Surrogate-model predictions for materials that may not exist (not calculations).

According to ML-r2SCAN meta-GGA, rhombohedral Ge2Ti6N5 [R-3m] has a modulus of rigidity of 126 GPa.

According to ML-r2SCAN+rVV10, bilayer Sn3Se4 (remark: this method failed a lab check) has a work of separation W_sep of 0.351 J/m².

At the ML-r2SCAN meta-GGA level, monoclinic ScZrAg [C2/m] shows a ħω_p of 2.87 eV.

According to ML-r2SCAN meta-GGA, a Ti2In5 contact to Ga2AsP(110) has an interfacial energy σ of 0.75 J/m².

According to ML-r2SCAN+rVV10 with HSE06 band edges, P21/m Nb2Se3(10-1) on F-43m AlSb(100) (remark: this method failed a lab check) has an n-type Schottky barrier of 1.24 eV.

At the ML-r2SCAN meta-GGA level, non-crystalline Ta49Li33Ga18 (remark: a learned potential made the glass; the modulus is about 15% above a fully relaxed glass's) shows an E-modulus of 87 GPa.

At the ML-r2SCAN meta-GGA level, O and Mg on each other's sites in K12Mg2Pa2TiO15 [P1] (charge: 0) shows an E_f (close antisite pair) of 5.17 eV.

At the ML-r2SCAN meta-GGA level, monoclinic Ca4AgO5 [C2/m] shows a m_h of 3.17 m_0.

According to ML-DD-RSH-CAM, the V_N defect in triclinic SrMoON2 [P1] (remark: further charges may be stable) has a charge-state transition level (1+/0) referenced to the VBM of 1.37 eV.

According to ML-r2SCANh, orthorhombic ZrO(SO4) [Pnma] has a static dielectric constant κ of 10.7.

At the ML-r2SCAN+rVV10 level, CaGeScTe3 [P21/m] shows an estimated bandgap of 0.00 eV.

At the ML-r2SCAN meta-GGA level, rhombohedral K4OsO6 [R-3c] shows an estimated bandgap of 1.85 eV.

According to ML-r2SCAN+rVV10, orthorhombic Cs2BaCl4 [Pnma] has an effective mass of electrons of 0.56 m_0.

According to ML-DD-RSH-CAM, the Si_Sb defect in orthorhombic SbO(AsO4) [P212121] (remark: further charges may be stable) has an acceptor ionization energy (0/1−) of 3.25 eV.

At the ML-r2SCAN meta-GGA level, orthorhombic Sr2In2O5(010) [Ima2] (from the bulk band edges) shows an ionization potential of 5.68 eV.

According to ML-r2SCAN meta-GGA, hexagonal Ta2CuZn3(0001) [P63/mmc] has a vacuum work function of 4.32 eV.